Estimated by a model fitted to DFT

tetragonal TeO2(110) on an orthorhombic AgCuS(001) substrate / ML-estimated r2SCAN+rVV10 / ideal work of separation 0.8 J/m2
α-W(110) on a rhombohedral CaPtF6(01-12) substrate / ML-estimated r2SCAN+rVV10 (remark: this method failed a lab check: work of separation) / ideal work of separation 2.1 J/m2
antifluorite Rh2P(111) on a monoclinic AlNbO4(110) substrate / ML-estimated r2SCAN+rVV10 (remark: this method failed a lab check: work of separation) / ideal work of separation 0.9 J/m2
cubic Li2Te(111) on a cubic Rb2SnCl6(111) substrate / ML-estimated r2SCAN+rVV10 / ideal work of separation 0.25 J/m2
orthorhombic AuSn4(001) on a NiAs-type RhTe(10-10) substrate / ML-estimated r2SCAN+rVV10 / ideal work of separation 1.27 J/m2
rhombohedral LaAlO3(11-20) on a tetragonal CuInS2(110) substrate / ML-estimated r2SCAN+rVV10 / ideal work of separation 1.26 J/m2
tetragonal InGaAs2(001) [zincblende (100)] on a tetragonal Cu2ZnGeSe4(001) substrate / ML-estimated r2SCAN+rVV10 / ideal work of separation 1.02 J/m2
hexagonal C(0001) on a M'-GdTaO4(010) substrate / ML-estimated r2SCAN+rVV10 (remark: this method failed a lab check: work of separation) / ideal work of separation 0.25 J/m2